Surrogate-model predictions for known or invented materials

With ML-DFT (r2SCAN), we obtain for Na3Mg6AlNi2PdO14 (C2/m) a hole eff. mass of 4.0 m_e.
Calculations on ordered AlSb0.25As0.75 (P-43m, cubic) with ML-r2SCAN+rVV10 yield a hole eff. mass of 0.47 m_e.
With ML-r2SCAN+rVV10, we obtain for C16H12Cu2HgI4N2S (C2/c) a hole eff. mass of 6.5 m_e.
Calculations on potassium lithium protactinium sulfide (KLiPaS3) (Cmcm, orthorhombic) with ML-DFT (r2SCAN) yield a hole eff. mass of 38 m_e.
With ML-DFT (r2SCAN), we obtain for thorium hafnium tantalum nitride (ThHfTa2N6) (Pmc2_1, orthorhombic) a hole eff. mass of 1.23 m_e.
With ML-r2SCAN+rVV10, we obtain for cesium silver lead chloride (Cs7AgPbCl31) (P2_1/c, monoclinic) a hole eff. mass of 12.8 m_e.
With ML-r2SCAN, without spin-orbit coupling, averaged at 300 K, over all directions, we obtain for BH10CN3 (P-1, triclinic) an avg. mh* of 6.1 m_e.
With ML-DFT (r2SCAN), we obtain for Ca3In2O18S6 (R-3c, rhombohedral) a hole eff. mass of 18.1 m_e.
With ML-r2SCAN+rVV10, we obtain for SrYAuTeSe2 (Cmcm) a hole eff. mass of 0.48 m_e.
Calculations on MgWB2O7 (Pbcm) with ML-DFT (r2SCAN) yield a hole eff. mass of 3.06 m_e.
With ML-r2SCAN+rVV10, we obtain for C3H9SeBr (P21/m) a hole eff. mass of 4.1 m_e.
Calculations on Cr4Mo2Na3O24Pu3 (I-4, tetragonal) with ML-r2SCAN+U yield a hole eff. mass of 13.7 m_e.